Surrogate-model predictions

{"formula": "TiB2(0001) (P6/mmm)/Cu2CdGeSe4(103) (I-42m) stack", "xc": "ML-predicted r²SCAN+rVV10", "remark": "this method failed a lab check: work of separation", "work of separation W_sep [J/m2]": 3.6}
{"formula": "P42/mnm Ti2N(111) on Pm-3m Ni3Ge(100)", "xc": "ML-predicted r²SCAN+rVV10", "work of separation W_sep [J/m2]": 5}
{"formula": "TiGe2(010) (Fddd)/In2Ge2O7(010) (C2/m) stack", "xc": "ML-predicted r²SCAN+rVV10", "remark": "this method failed a lab check: work of separation", "work of separation W_sep [J/m2]": 1.5}
{"formula": "SrVO3(110)/Ir(001) interface", "xc": "ML-predicted r²SCAN+rVV10", "remark": "this method has passed no lab check, and failed one on pairs that react", "work of separation W_sep [J/m2]": 1.8}
{"formula": "ScPd3(100) (Pm-3m)/Ru(10-10) (P63/mmc) stack", "xc": "ML-predicted r²SCAN+rVV10", "work of separation W_sep [J/m2]": 4.4}
{"formula": "TaN(11-20) (P-62m)/SrS2(001) (I4/mcm) stack", "xc": "ML-predicted r²SCAN+rVV10", "remark": "this method failed a lab check: work of separation", "work of separation W_sep [J/m2]": 0.5}
{"formula": "ZrSi2(001) (Cmcm)/BaTiF6(01-12) (R-3m) stack", "xc": "ML-predicted r²SCAN+rVV10", "remark": "this method failed a lab check: work of separation", "work of separation W_sep [J/m2]": 0.8}
{"formula": "SrZn2As2(10-11) (P-3m1)/Y3Al5O12(110) (Ia-3d) stack", "xc": "ML-predicted r²SCAN+rVV10", "work of separation W_sep [J/m2]": 1.3}
{"formula": "LaSn3(100) (Pm-3m)/MgTe2(100) (Pa-3) stack", "xc": "ML-predicted r²SCAN+rVV10", "remark": "this method failed a lab check: work of separation", "work of separation W_sep [J/m2]": 1.2}
{"formula": "ZrRh3(110) (Pm-3m)/Ra(100) (Im-3m) stack", "xc": "ML-predicted r²SCAN+rVV10", "work of separation W_sep [J/m2]": 2.4}
{"formula": "F-43m NiMnSb(111) on P-62m Pd2Ge(10-10)", "xc": "ML-predicted r²SCAN+rVV10", "work of separation W_sep [J/m2]": 3.3}
{"formula": "Ti3AlC2(0001) (P63/mmc)/PtTe(0001) (R-3m) stack", "xc": "ML-predicted r²SCAN+rVV10", "work of separation W_sep [J/m2]": 2.7}
{"formula": "LaCd(100) (Pm-3m)/Si(111) (Fd-3m) stack", "xc": "ML-predicted r²SCAN+rVV10", "remark": "this method failed a lab check: work of separation", "work of separation W_sep [J/m2]": 3.1}
{"formula": "Ta5Ge3(110) (I4/mcm)/SrP(10-10) (P-62m) stack", "xc": "ML-predicted r²SCAN+rVV10", "remark": "this method failed a lab check: work of separation", "work of separation W_sep [J/m2]": 2.3}
{"formula": "Hf2Si(001) (I4/mcm)/MoC(10-10) (P-6m2) stack", "xc": "ML-predicted r²SCAN+rVV10", "work of separation W_sep [J/m2]": 5.5}
{"formula": "Fe3Al(100) (Fm-3m)/TiS2(0001) (P-3m1) stack", "xc": "ML-predicted r²SCAN+rVV10", "remark": "this method failed a lab check: work of separation", "work of separation W_sep [J/m2]": 2.5}
{"formula": "ZrGe2(010) (Cmcm)/Ag2O3(010) (Fdd2) stack", "xc": "ML-predicted r²SCAN+rVV10", "remark": "this method failed a lab check: work of separation", "work of separation W_sep [J/m2]": 8.7}
{"formula": "P-421m AgYTe2(001) on P4/nmm Ba2OTe(001)", "xc": "ML-predicted r²SCAN+rVV10", "work of separation W_sep [J/m2]": 0.5}
{"formula": "Au(111) (Fm-3m)/GeTe(100) (Fm-3m) stack", "xc": "ML-predicted r²SCAN+rVV10", "remark": "this method failed a lab check: work of separation", "work of separation W_sep [J/m2]": 1.2}
{"formula": "Ti5Se4(110) (I4/m)/TaC(100) (Fm-3m) stack", "xc": "ML-predicted r²SCAN+rVV10", "work of separation W_sep [J/m2]": 1.1}
{"formula": "Be(0001) (P63/mmc)/V2MoO8(010) (Cmm2) stack", "xc": "ML-predicted r²SCAN+rVV10", "remark": "this method failed a lab check: work of separation", "work of separation W_sep [J/m2]": 2.6}
{"formula": "TiAl3(112) (I4/mmm)/Mo5Si3(101) (I4/mcm) stack", "xc": "ML-predicted r²SCAN+rVV10", "work of separation W_sep [J/m2]": 3.8}
{"formula": "P4/nmm ZrSiS(001) on P42/nmc HgI2(001)", "xc": "ML-predicted r²SCAN+rVV10", "remark": "this method failed a lab check: work of separation", "work of separation W_sep [J/m2]": 0.2}
{"formula": "Yb(111) (Fm-3m)/InSb(110) (F-43m) stack", "xc": "ML-predicted r²SCAN+rVV10", "remark": "this method failed a lab check: work of separation", "work of separation W_sep [J/m2]": 1.6}
{"formula": "Fm-3m Al(110) on Fm-3m Ac(100)", "xc": "ML-predicted r²SCAN+rVV10", "work of separation W_sep [J/m2]": 2.1}
{"formula": "F-43m GaSb(110) on I-42d AgInSe2(101)", "xc": "ML-predicted r²SCAN+rVV10", "work of separation W_sep [J/m2]": 0.7}
{"formula": "TiGe2(111) (Fddd)/K2PtCl4(111) (P4/mmm) stack", "xc": "ML-predicted r²SCAN+rVV10", "remark": "this method failed a lab check: work of separation", "work of separation W_sep [J/m2]": 0.4}
{"formula": "PtAl(110) (P213)/Nb5Si3(100) (I4/mcm) stack", "xc": "ML-predicted r²SCAN+rVV10", "work of separation W_sep [J/m2]": 3.8}
{"formula": "CaZrO3(010) (Pnma)/ThOS(001) (P4/nmm) stack", "xc": "ML-predicted r²SCAN+rVV10", "work of separation W_sep [J/m2]": 1}
{"formula": "Ti3O(10-11) (P-31c)/CaMg2As2(10-11) (P-3m1) stack", "xc": "ML-predicted r²SCAN+rVV10", "remark": "this method failed a lab check: work of separation", "work of separation W_sep [J/m2]": 1.8}
{"formula": "Pd3B(110) (Pnma)/PbS(100) (Fm-3m) stack", "xc": "ML-predicted r²SCAN+rVV10", "remark": "this method failed a lab check: work of separation", "work of separation W_sep [J/m2]": 1.4}
{"formula": "TmNiSb(100) (F-43m)/LiCoO2(10-14) (R-3m) stack", "xc": "ML-predicted r²SCAN+rVV10", "work of separation W_sep [J/m2]": 1.8}